Approximate values: calculated results with some random noise added.

The highest saddle-point energy for solute jumps obtained with approximate DFT (r2SCAN) for the Si–vacancy pair moving on the Al sublattice in aluminum(III) oxide (R-3c, corundum, q=-2) is about 2.2 eV.
The approximate hybrid DFT (HSE06) E_bind (positive means attraction) for neutral pair from neutral constituents for a Sn–Zn defect pair (Sn(In)–Zn(In)) in bixbyite diindium trioxide (Ia-3) is about 2.07 eV.
Note on Mo(110) on Sc-terminated aluminium diboride-type ScB2(11−21): separation work with approximate r2SCAN+rVV10 is about 2.83 J m-2.
[approximate r2SCAN+rVV10 with HSE06 band edges] The conduction band step from Mo0.5W0.5Se2 to WSeTe for a bilayer with WSeTe on top of MoxW1−xSe2 (x = 0.5) is 0.37 eV.
For Si incorporated on Al or Ga sites at the Al0.25Ga0.75N/GaN(0001) heterojunction interface (areal density 2.85 × 10¹⁴ cm⁻²), the segregation energy from bulk GaN at the approximate hybrid DFT (HSE06) level of theory is about 0.08 eV.
We report the approximate hybrid DFT (HSE06) E_bind (positive means attraction) for (B(Ge)-F(i))^{0} formed from B(Ge)^{-} + F(i)^{+} for a B–F defect pair (B(Ge)–F(i)) in zinc-blende SiGe (ordered arrangement of the alloy atoms) (remark: B_Ge–F_i(0) can rearrange into a lower defect; B_Ge–F_i can rearrange into a lower defect; F_i(+1) can rearrange into a lower defect; F_i can rearrange into a lower defect) as 1.00 eV.
Checked the approximate r2SCAN+rVV10 with HSE06 band edges p-type SBH for a trigonal ZrTe2(0001) contact to anti-Ruddlesden-Popper Ca4P2O(101) (remark: this method failed a lab check: a barrier's change between two metals on one substrate) and got about 0.49 eV.
Method: approximate PBE0; property: E_bind (positive means attraction) for (Hf(Al)-Y(Al))^{0} formed from Hf(Al)^{0} + Y(Al)^{0}; structure: a Hf–Y defect pair (Hf(Al)–Y(Al)) in wurtzite aluminium nitride (P6_3mc); value: about 0.49 eV.
With approximate hybrid DFT (HSE06), the migration energy (Em) for three-dimensional transport for interstitial Mo diffusion in gallium monophosphide (F-43m, zinc-blende, q=0) (remark: If the spin changes on the way, to 4 unpaired electrons, the barrier in r2SCAN could be as low as 1.72 eV; If the spin changes on the way, to 4 unpaired electrons, the barrier in HSE06 could be as low as 1.74 eV; If the spin changes on the way, to 2 unpaired electrons, the barrier in r2SCAN in the smaller cell could be as low as 2.10 eV) is 2.12 eV.
The E_seg (from bulk Si) for F (interstitial) at the boundary between the GaP layer and the underlying Si(001) (areal density 1.69 × 10¹⁴ cm⁻²), according to approximate hybrid DFT (HSE06), is -0.40 eV.
The value we adopt for the approximate HSE06 + spin-orbit coupling valence band step from Si0.71875Ge0.28125 to Si0.90625Sn0.09375 of a Si1−xSnx (x = 0.09375)/Si1−xGex (x = 0.28125) heterostructure (substrate: Si(001)) is about 0.3 eV.
The conduction band step from WSeS to PtSSe obtained with approximate r2SCAN+rVV10 with HSE06 band edges for a bilayer with PtSSe on top of WSeS is about 0.2 eV.
In the case of a Hf–vacancy defect pair (Hf(Y)–Va(O)) in cubic yttrium sesquioxide, the lowest energy found relative to the nearest-neighbour configuration for defects 4.97 Å apart in charge state +3 from approximate DFT (r2SCAN) is about 0.31 eV.
When interstitial As diffusion in silicon(IV) oxide (P3_221, α-quartz, q=+1, unpaired electrons: 2) (remark: The lowest form's or the saddle's largest moves, in the smaller cell and then in HSE06, add up to over 0.8 Å, so HSE06's value is less sure) is treated with approximate DFT (r2SCAN), the energy barrier for migration along [0 0 1] is about 0.4 eV.
The approximate r2SCAN+rVV10 with HSE06 band edges result for the conduction band step from Sc2O2S to SnSe of Pnma SnSe(100) on P63/mmc Sc2O2S(0001) is about -1.35 eV.
This section concerns Tl in Ag at 900 K, whose Gibbs energy of GB segregation in approximate DFT (r2SCAN) is -0.2 eV.
When the Al impurity occupying Si site 5 in layer 1 of an amorphous Ti0.50Si0.50 contact to Si (1 Ti and 4 Si neighbors, wide sample 6) is treated with approximate r2SCAN (Ansatz, on VASP's structure), the segregation energy relative to the bulk is -1.0 eV.
Within the approximate r2SCAN+rVV10 with HSE06 band edges approximation, the p-type SBH for a marcasite-type CuSe2(101) contact to cubic Si(100) (remark: this method failed a lab check: a barrier's change between two metals on one substrate) takes the value about 1.19 eV.
